Surrogate-model predictions

{"formula": "Pb(001) on a wurtzite-type ZnO(11−20) substrate", "xc": "surrogate r2SCAN+rVV10", "remark": "this method failed a lab check: a work of adhesion's change between two substrates", "work of separation W_sep [J/m^2]": 0.65}
{"formula": "P213 RhSi(111) on Fd-3m C(111)", "xc": "surrogate r2SCAN+rVV10", "remark": "this method failed a lab check: work of separation", "work of separation W_sep [J/m^2]": 4.53}
{"formula": "hexagonal YB2(10-11)/hexagonal Zr(10-11)", "xc": "surrogate r2SCAN+rVV10", "work of separation W_sep [J/m^2]": 3.16}
{"formula": "Fm-3m Al(111) on P63/mmc MnBi(10-10)", "xc": "surrogate r2SCAN+rVV10", "work of separation W_sep [J/m^2]": 1.06}
{"formula": "perovskite Ti3AlC(100)/tetragonal Co2B(110)", "xc": "surrogate r2SCAN+rVV10", "work of separation W_sep [J/m^2]": 4.51}
{"formula": "Be(0001) on a Si-terminated A15-type V3Si(111) substrate", "xc": "surrogate r2SCAN+rVV10", "remark": "this method has passed no lab check, and failed one on pairs that react", "work of separation W_sep [J/m^2]": 3.32}
{"formula": "fcc Rh(111)/orthorhombic IrSi(010)", "xc": "surrogate r2SCAN+rVV10", "work of separation W_sep [J/m^2]": 4.37}
{"formula": "rhombohedral BaSnF6(11-20)/rhombohedral Cs2O(0001)", "xc": "surrogate r2SCAN+rVV10", "work of separation W_sep [J/m^2]": 0.46}
{"formula": "ZrSi2-type HfGe2(010)/cubic Ti2C(100)", "xc": "surrogate r2SCAN+rVV10", "work of separation W_sep [J/m^2]": 2.84}
{"formula": "monoclinic ZrO2(111)/scheelite-type CaZnF4(112)", "xc": "surrogate r2SCAN+rVV10", "work of separation W_sep [J/m^2]": 1.26}
{"formula": "Fd-3m LaRh2(100) on R-3m B6O(01-12)", "xc": "surrogate r2SCAN+rVV10", "remark": "this method failed a lab check: work of separation", "work of separation W_sep [J/m^2]": 3.99}
{"formula": "tetragonal TiH2(112)/hexagonal BaAg5(10-10)", "xc": "surrogate r2SCAN+rVV10", "work of separation W_sep [J/m^2]": 1.57}
{"formula": "P-3m1 CaCd2Sb2(0001) on Pnma Sr2Si(010)", "xc": "surrogate r2SCAN+rVV10", "work of separation W_sep [J/m^2]": 1.32}
{"formula": "cubic VH2(110)/hexagonal SrAgP(10-12)", "xc": "surrogate r2SCAN+rVV10", "remark": "this method failed a lab check: work of separation", "work of separation W_sep [J/m^2]": 1.61}
{"formula": "B27-TiB(210)/cubic SnTe(100)", "xc": "surrogate r2SCAN+rVV10", "remark": "this method failed a lab check: work of separation", "work of separation W_sep [J/m^2]": 2.03}
{"formula": "Fd-3m SrPd2(111) on P4/mcc NbTe4(111)", "xc": "surrogate r2SCAN+rVV10", "work of separation W_sep [J/m^2]": 1.9}